Formula	Space group	Theory	Cohesion energy [eV atom⁻¹]
F₂₂Mn₂PbXe₅	Fmmm	ML-r2SCAN	2.55